Output of a DFT surrogate for possibly hypothetical materials

Task: estimate the ML-DFT-r2SCAN result for Ca2SnO4 (space group C2/m).
Answer: electronic part of the relative permittivity at the r²SCAN level 3.48

Task: estimate the ML-DFT-r2SCAN result for Ti2Ni3Zn (space group #164).
Answer: bulk modulus B0 172 GPa